Surrogate-model predictions

According to surrogate r2SCAN+rVV10, the Fm-3m LaP(100)/P4<sub>2</sub>/mnm MgF<sub>2</sub>(100) interface has a W<sub>sep</sub> of 0.42 J/m2.

At the surrogate r2SCAN+rVV10 level, the Fm-3m RbI(110)/C2/m As<sub>2</sub>Te<sub>3</sub>(001) interface shows a W<sub>sep</sub> of 0.24 J/m2.

According to surrogate r2SCAN+rVV10, P63/mmc Ti2AlC(0001) on P63/mmc ZrNi3(10-11) has a W<sub>sep</sub> of 5.09 J/m2.

At the surrogate r2SCAN+rVV10 level, Ce(001) bonded to NiSi<sub>2</sub>(111) (fluorite type) (remark: this method has passed no lab check, and failed one on pairs that react) shows a W<sub>sep</sub> of 3.21 J/m2.

According to surrogate r2SCAN+rVV10, the Fd-3m HfW<sub>2</sub>(111)/Fm-3m K<sub>2</sub>Pt(111) interface (remark: this method failed a lab check: work of separation) has a W<sub>sep</sub> of 2.24 J/m2.

According to surrogate r2SCAN+rVV10, Pm-3m Ca3BiN(100) on Fm-3m ThO2(111) has a W<sub>sep</sub> of 0.97 J/m2.

At the surrogate r2SCAN+rVV10 level, the Fm-3m VN(100)/Fm-3m SrO(100) interface (remark: this method failed a lab check: work of separation) shows a W<sub>sep</sub> of 0.75 J/m2.

According to surrogate r2SCAN+rVV10, the Pm-3m TbHg(100)/I4/mmm Ba<sub>2</sub>ZrO<sub>4</sub>(001) interface (remark: this method failed a lab check: work of separation) has a W<sub>sep</sub> of 1.27 J/m2.

At the surrogate r2SCAN+rVV10 level, Cmc21 Bi2SiO5(110) on Pnma YF3(010) shows a W<sub>sep</sub> of 0.28 J/m2.

At the surrogate r2SCAN+rVV10 level, the F-43m ErNiSb(110)/P31c Si<sub>3</sub>N<sub>4</sub>(10-10) interface shows a W<sub>sep</sub> of 2.37 J/m2.

At the surrogate r2SCAN+rVV10 level, Pm-3m Ni3Si(110) on Pm-3m YZn(110) shows a W<sub>sep</sub> of 4.43 J/m2.

According to surrogate r2SCAN+rVV10, Cu(111) on CaO(110) (rock salt structure) (remark: this method failed a lab check: a work of adhesion's change between two substrates) has a W<sub>sep</sub> of 1.42 J/m2.

According to surrogate r2SCAN+rVV10, CuAu(101) on SiO2(110) (rutile structure) (remark: this method failed a lab check: a work of adhesion's change between two substrates) has a W<sub>sep</sub> of 0.7 J/m2.

According to surrogate r2SCAN+rVV10, Al(111) bonded to CaWO<sub>4</sub>(001) (scheelite type) (remark: this method failed a lab check: a work of adhesion's change between two substrates) has a W<sub>sep</sub> of 0.49 J/m2.

According to surrogate r2SCAN+rVV10, the Cmcm Y<sub>3</sub>Ge<sub>4</sub>(001)/Pnma PdSi(111) interface has a W<sub>sep</sub> of 2.06 J/m2.

At the surrogate r2SCAN+rVV10 level, the I-4 Ni<sub>3</sub>P(100)/Pm-3n Nb<sub>3</sub>Ge(110) interface shows a W<sub>sep</sub> of 4.7 J/m2.

According to surrogate r2SCAN+rVV10, the P4/mmm CoPt(100)/Pnma Ru<sub>2</sub>Si(100) interface has a W<sub>sep</sub> of 5.01 J/m2.

According to surrogate r2SCAN+rVV10, Pnma Ca2Sn(100) on P-31m CdAs2O6(10-12) has a W<sub>sep</sub> of 2.79 J/m2.

According to surrogate r2SCAN+rVV10, the R-3m PdCoO<sub>2</sub>(01-12)/P-3m1 CaMg<sub>2</sub>As<sub>2</sub>(10-11) interface (remark: this method failed a lab check: work of separation) has a W<sub>sep</sub> of 1.01 J/m2.

At the surrogate r2SCAN+rVV10 level, the Fm-3m YP(100)/Cmc2<sub>1</sub> Cs<sub>2</sub>S<sub>3</sub>(110) interface (remark: this method failed a lab check: work of separation) shows a W<sub>sep</sub> of 0.35 J/m2.

At the surrogate r2SCAN+rVV10 level, Cmcm YSi(010) on P-3m1 NiTe2(0001) shows a W<sub>sep</sub> of 1.63 J/m2.

At the surrogate r2SCAN+rVV10 level, the Fd-3m Pd<sub>13</sub>Te<sub>3</sub>(111)/P6<sub>3</sub>/mmc Sc<sub>2</sub>O<sub>2</sub>S(0001) interface (remark: this method failed a lab check: work of separation) shows a W<sub>sep</sub> of 1.01 J/m2.

At the surrogate r2SCAN+rVV10 level, the F-43m ZnTe(111)A/P3<sub>1</sub>21 Se(10-10) interface shows a W<sub>sep</sub> of 0.27 J/m2.

At the surrogate r2SCAN+rVV10 level, the Pm-3m CsAu(110)/R-3c NdAlO<sub>3</sub>(11-20) interface shows a W<sub>sep</sub> of 0.56 J/m2.